Estimates, from a fitted model

For each compound: ML-estimated Debye θ [K]; ML-estimated fusion temperature [K]; ML-estimated coefficient of thermal conductivity [W/(m K)]; ML-estimated formation enthalpy [eV per atom]
Al0.01Pb0.99: 101 551 26 -0.03
BaAgOF (P4/nmm, #129): 231 1258 1.7 -2.3
La-In compound LaIn: 184 1456 13 -0.59
NiGeSe: 344 1167 3.5 -0.39
P0.4As0.6: 258 885 9 -0.02
RbGeRh: 153 1040 16 -0.43
Sr-Be compound SrBe13: 941 1775 42 -0.04
Bi2Co0.6Ni0.4S4: 215 1044 0.8 -0.39
TaPMg2: 372 1621 14 -0.47
NdIr4Sb12 (neodymium iridium antimonide): 247 1508 3.2 -0.46
Ce0.99Sc12F0.01: 308 1534 7.3 -0.13
Al0.15In0.85As (aluminum indium arsenide): 254 1210 6.7 -0.34
Ag2Si: 259 993 35 0.08
TbRh3Si2 (terbium rhodium silicide) (Imma, #74): 434 2142 22 -1.1
Eu3Tl2S2 (europium thallium sulfide): 175 1439 1.1 -1.5
Ga0.86Sb0.14 (gallium antimonide): 240 500 17 -0.05